Estimates, from a fitted model

ML-estimated band gap [electronvolts]:
Sn0.92V0.08S2: 1.8
Bi2CoBa3O9: 1.0
Cu2ScSe2O: 0.9
BiEuLi2S4: 1.4
PbIn2O4: 2.9
Bi0.89Sb1.11Se2.73S0.27: 0.9
SnFe2Te4: 0.23
Sc2H4C2P2O9F2: 5.9
Zn0.98Cd0.02Te: 2.3
Sn0.89Zn0.11O2: 3.8
NdIn4NaTe8: 1.0
CoF2(ICl)2 (space group C2/m): 2.2
CdAl4As4O: 1.8
MnLiCsTe2: 2.4
MgSn0.97Ge0.03N2 (space group Fm-3m): 2.5
germanium dichloride (GeCl2): 4.1
Rb2HfBr6: 4.0
Pb2CI2O3: 3.2
CsBrP2Se8: 2.1
BaAuCl5O15: 3.1
CrTeS4: 1.0
K0.3Li4.7ReO6: 2.8
Mn5As3O10: 3.5
Ru0.7Fe0.3SeTe: 0.45
Bi0.99Na0.01MnO3: 0.9
C16.2Ga1.8H10Cl2: 2.9
Si0.2Ge0.8O2: 5.5
Cd0.975Co0.025Se: 1.8
MgH3Cl3: 7.7
Ga2Li2GeSe6: 2.6
ZnSe0.7S0.3 (space group F-43m): 2.8
LiCaVO4: 3.6